Surrogate-model predictions

When Pm-3m Fe4N(100) on Pnma PdGe(011) is calculated with surrogate r²SCAN+rVV10, the ideal work of separation (W_sep) is 3.2 J/m².
We ran surrogate r²SCAN+rVV10 on tungsten diphosphide (010) with a lanthanum tristannide (100) overlayer and found that its ideal work of separation (W_sep) is 1.6 J/m².
We ran surrogate r²SCAN+rVV10 on Pna21 MgSiN2(010) on P63mc GaN(11-20) and found that its ideal work of separation (W_sep) is 4.1 J/m².
When P4/nmm InBi(001) on Fd-3m ScNi2(100) is calculated with surrogate r²SCAN+rVV10, the ideal work of separation (W_sep) is 2.1 J/m².
When scandium(III) sulfide (001) with a silver(100) overlayer is calculated with surrogate r²SCAN+rVV10 (remark: this method failed a lab check: work of separation), the ideal work of separation (W_sep) is 0.9 J/m².
We ran surrogate r²SCAN+rVV10 on P42/mnm RuO2(110) on I4/mmm TaNi2(112) and found that its ideal work of separation (W_sep) is 4.8 J/m².
We ran surrogate r²SCAN+rVV10 on P2/c InTaO4(010) on P3121 BeF2(10-10) and found that its ideal work of separation (W_sep) is 1.5 J/m².
We ran surrogate r²SCAN+rVV10 on copper dialuminide (211) with a platinum digermanide (110) overlayer and found that its ideal work of separation (W_sep) is 1.8 J/m².
We ran surrogate r²SCAN+rVV10 on TiGa3(112) with a Pd4Se(001) overlayer and found that its ideal work of separation (W_sep) is 3.7 J/m².
We ran surrogate r²SCAN+rVV10 on tantalum(110) with a LaRh2(110) overlayer and found that its ideal work of separation (W_sep) is 4.4 J/m².
We ran surrogate r²SCAN+rVV10 on the interface between hafnium(0001) and diniobium carbide (0001) (remark: this method has passed no lab check, and failed one on pairs that react) and found that its separation work is 4.6 J/m².
When Ca3GeO(121) with a potassium hexachlorostannate (110) overlayer is calculated with surrogate r²SCAN+rVV10, the ideal work of separation (W_sep) is 1.5 J/m².
We ran surrogate r²SCAN+rVV10 on bismuth telluride (0001) with a lithium arsenide (10-10) overlayer and found that its ideal work of separation (W_sep) is 0.4 J/m².
When P4/nmm ZrS(001) on Pnma SrRuO3(010) is calculated with surrogate r²SCAN+rVV10, the ideal work of separation (W_sep) is 2.3 J/m².
We ran surrogate r²SCAN+rVV10 on P63/mcm Hf5Si3(10-10) on Pnma CaZrO3(100) (remark: this method failed a lab check: work of separation) and found that its ideal work of separation (W_sep) is 2.5 J/m².
We ran surrogate r²SCAN+rVV10 on Pm-3m K3OI(110) on P42/nmc ZrO2(100) and found that its ideal work of separation (W_sep) is 0.4 J/m².
When P42/nmc ZrO2(101) on Cmcm CaPtO3(010) is calculated with surrogate r²SCAN+rVV10, the ideal work of separation (W_sep) is 1.3 J/m².
We ran surrogate r²SCAN+rVV10 on cobalt monosilicide (111) with a TiRe(110) overlayer and found that its ideal work of separation (W_sep) is 4.9 J/m².
We ran surrogate r²SCAN+rVV10 on Ba2HfS4(001) with a titanium(10-10) overlayer (remark: this method failed a lab check: work of separation) and found that its ideal work of separation (W_sep) is 1.5 J/m².
We ran surrogate r²SCAN+rVV10 on hafnium disulfide (0001) with a ZrRh3(111) overlayer (remark: this method failed a lab check: work of separation) and found that its ideal work of separation (W_sep) is 1.7 J/m².
We ran surrogate r²SCAN+rVV10 on LaPd3(110) with a zirconium disilicide (021) overlayer and found that its ideal work of separation (W_sep) is 3.3 J/m².
We ran surrogate r²SCAN+rVV10 on lithium nitride (10-10) with a dimolybdenum nitride (100) overlayer (remark: this method failed a lab check: work of separation) and found that its ideal work of separation (W_sep) is 1.5 J/m².
When Na3AgO2(001) with a nickel tungstate (120) overlayer is calculated with surrogate r²SCAN+rVV10, the ideal work of separation (W_sep) is 0.9 J/m².
We ran surrogate r²SCAN+rVV10 on zirconium monosilicide (111) with a molybdenum phosphide (10-11) overlayer and found that its ideal work of separation (W_sep) is 3.4 J/m².
We ran surrogate r²SCAN+rVV10 on vanadium dihydride (110) with a TiW(110) [bcc (110)] overlayer and found that its ideal work of separation (W_sep) is 3.8 J/m².
When Cu6Sn5(100) with a dysprosium(0001) overlayer is calculated with surrogate r²SCAN+rVV10, the ideal work of separation (W_sep) is 2.6 J/m².
When LaZn5(10-10) with a tungsten carbide (10-10) overlayer is calculated with surrogate r²SCAN+rVV10, the ideal work of separation (W_sep) is 3.2 J/m².
When calcium telluride (100) with a silver oxide (110) overlayer is calculated with surrogate r²SCAN+rVV10, the ideal work of separation (W_sep) is 1.2 J/m².
We ran surrogate r²SCAN+rVV10 on Fm-3m YSe(100) on Cmcm VB(010) and found that its ideal work of separation (W_sep) is 1.9 J/m².
When TlErS2(0001) with a barium orthostannate (001) overlayer is calculated with surrogate r²SCAN+rVV10, the ideal work of separation (W_sep) is 0.2 J/m².
When trigonal lanthanum oxide (0001) with an yttrium oxyfluoride (01-12) overlayer is calculated with surrogate r²SCAN+rVV10, the ideal work of separation (W_sep) is 2 J/m².
We ran surrogate r²SCAN+rVV10 on I41/amd MoB(001) on Fm-3m SrTe(100) (remark: this method failed a lab check: work of separation) and found that its ideal work of separation (W_sep) is 0.9 J/m².